Estimates, from a fitted model

# ML-estimated microhardness [GPa]; ML-estimated formation enthalpy [eV/atom]; ML-estimated incompressibility [GPa]
Lu2Ir2BPd4 | 6.8 -0.78 190
Zr0.98Re0.02 | 1.5 -0.07 90
ReB | 24 -0.33 410
Ga0.8Fe2.2N1.08 | 9 -0.22 200
Ti0.8Zr0.2B2 | 26 -1.1 240
Ir0.08Ru0.92S1.96 [Pa-3] | 18 -0.68 190
YbTaMn2Si4 | 11 -0.53 150
La2.84Ho0.16NbO7 | 6.3 -3.6 110
Hf2.68Ni2Sn0.32 | 10 -0.54 150
Sn2Ti7GeC4 | 3.3 -0.8 160
Mn3Ga13 | 5.2 -0.17 80
TmSc2In2 | 2.1 -0.53 67
SbAu5 | 1.7 0.01 120
MnRh3Zn | 3.9 -0.33 190
Cs6InSb3S14 | 1.1 -0.9 15
Ti0.7V0.3N | 21 -1.6 290
cubic ReNbIWZr [Im-3m] | 5.6 -0.38 120
La3In5O12 | 9 -2.6 150
Zr0.98Y0.02O1.971 | 11 -3.8 180
Sc1.8Hf0.2Ni | 4.8 -0.39 90
LuMn1.97Co0.03Si2 | 5.9 -0.57 120
Mg3Nb4Al | 4.4 -0.07 110
Cs4Na3V14 | 2.1 0.25 34
Y3V3Ni3GeC6 | 7.8 -0.50 160